Estimated by a model fitted to DFT

| Compound | Functional | Work of separation [J/m²] |
|---|---|---|
| film of tantalum nitride (10-10) (P-6m2) on cubic LaMg2 (100) | surrogate r²SCAN+rVV10 | 2.18 |